Machine-learning estimates, not calculations

Compound, Functional, Remark, Result
tetragonal InBi(001) grown on C15 ZrW2(100), ML-predicted r²SCAN+rVV10, -, work of interfacial separation 2.79 J/m2
rhombohedral MgAl2Se4(0001) grown on tetragonal Bi2O2Se(101), ML-predicted r²SCAN+rVV10, -, work of interfacial separation 0.27 J/m2
cubic YP(100) grown on hexagonal NiAs(10-11), ML-predicted r²SCAN+rVV10, -, work of interfacial separation 1.6 J/m2
rhombohedral HgIn(01-12) grown on L12 HfIr3(111), ML-predicted r²SCAN+rVV10, -, work of interfacial separation 2.76 J/m2
bcc Li(100) grown on cubic Nb3Ge(110), ML-predicted r²SCAN+rVV10, -, work of interfacial separation 2.06 J/m2
P4/mmm CoPt(100) on P63/mmc Nb4AlC3(0001), ML-predicted r²SCAN+rVV10, -, work of interfacial separation 5.27 J/m2
tetragonal TaMoN(001) grown on cubic Ba3SnO(110), ML-predicted r²SCAN+rVV10, -, work of interfacial separation 0.69 J/m2
rock-salt NaI(110) grown on pyrochlore La2Zr2O7(110), ML-predicted r²SCAN+rVV10, -, work of interfacial separation 0.37 J/m2
Ca(111) on Si2N2O(110) (sinoite structure), ML-predicted r²SCAN+rVV10, this method failed its lab check, work of separation (WoS) 2.44 J/m2
orthorhombic K2PtS2(011) grown on hexagonal AlN(10-10), ML-predicted r²SCAN+rVV10, -, work of interfacial separation 0.68 J/m2
Pm-3m BaMoO3(100) on Fd-3m Ge(111), ML-predicted r²SCAN+rVV10, this method failed a lab check: work of separation, work of interfacial separation 1.52 J/m2
scheelite-type HfGeO4(001) grown on anti-Ruddlesden–Popper Ca4Bi2O(001), ML-predicted r²SCAN+rVV10, -, work of interfacial separation 0.77 J/m2